ML estimates (not first-principles results):

[ML-HSE06 hybrid DFT] monoclinic Tl5SiO4(OH) in C2/m: predicted band gap = 2.28 eV
[ML-r2SCAN meta-GGA] Sc in P63/mmc, dilute P solute: heat of solution from its element = -2.30 eV
[ML-r2SCAN meta-GGA] Ru3Pt7 in Im-3m, (111) surface: adsorption energy of H2O by r2SCAN = -0.72 eV
[ML-r2SCAN+rVV10] monolayer α-In2Se3 (tetrahedral In down) on MoSi2(110): unrelaxed work of separation = 1.41 J/m²